Rough figures, taken from calculations and perturbed at random.

For a system consisting of P4/nmm NdSF(001) on F-43m CdSe(100) (remark: 4f levels left out), the approximate r2SCAN+rVV10 with HSE06 band edges valence band offset of NdSF with respect to CdSe is about -1.25 eV.
With exchange and correlation described by approximate HSE06, the pairing energy (positive if bound) for (Zn_In-V_In)^{1+} from Zn_In^{0} + V_In^{1+} for the Zn-vacancy pair (Zn_In–V_In) in cubic In2O3 (remark: the host may rearrange around Zn_In–v_In(+1); the host may rearrange around v_In(+1)) is about 1.1 eV.
Note that the approximate HSE06 pairing energy (positive if bound) for (C_P-Se_P)^{0} from C_P^{1-} + Se_P^{1+} for the C-Se pair (C_P–Se_P) in zinc-blende InP is about 0.43 eV.
Method: approximate r2SCAN; property: pairing energy (positive if bound) for (Na_Mg-V_Mg)^{0} from Na_Mg^{1-} + V_Mg^{1+}; structure: Na on Mg's site next to a vacancy of Mg in MgO (Fm-3m); value: about 0.7 eV.
The table lists the approximate r2SCAN (VASP, relaxed) energy of segregation from the bulk for the indium impurity occupying silicon site 1 in plane 3, surrounded by 4 Si, at an amorphous Ti0.50Si0.50 contact on silicon (sample 11) as about -0.81 eV.
According to approximate r2SCAN+rVV10 with HSE06 band edges, the conduction band offset of HfS2 with respect to BiTeCl for HfS2 on BiTeCl equals about 0.5 eV.
System: vanadium migration by the vacancy mechanism in Ni (Fm-3m, fcc, on Ni's site, paired with a vacancy of Ni); functional: approximate r2SCAN; E_b (solute–vacancy, positive = attractive): about 0.0 eV.
At the approximate HSE06 level, the pairing energy (positive if bound) for neutral pair from neutral constituents for the Ca-N pair (Ca_Al–N_O) in sapphire (Al2O3) is 1.32 eV.
The predicted valence band offset of AlAs0.8125Sb0.1875 with respect to Zn0.5Cd0.5S0.9375Se0.0625 for the interface of AlAsSb (Sb content 18.75%) with Zn0.5Cd0.5S0.9375Se0.0625, coherently strained to (110)-oriented Ge, using approximate HSE06 + spin-orbit coupling, is 1.57 eV.
For the Al-Ca pair (Al_Y–Ca_Y) in cubic Y2O3 (Ia-3), the (1−/0) CTL above the VBM expected from approximate PBE0 is about 1.56 eV.
Q: What is the approximate HSE06 segregation energy from bulk Ge for Tl in place of Ge or Si at the interface of Ge on Si(001) (1.69×10¹⁴ per cm²)? A: about 0.1 eV.
Approximate HSE06 predicts the (0/2+) CTL below the CBM for Bi on Ge's site next to Bi on Ge's site in diamond-cubic Ge (Fd-3m) to be 0.6 eV.
What does approximate r2SCAN+rVV10 with HSE06 band edges give for the conduction band offset of Sb2Te3 with respect to MgO of R-3m Sb2Te3(0001) on Fm-3m MgO(100)? -4.73 eV.
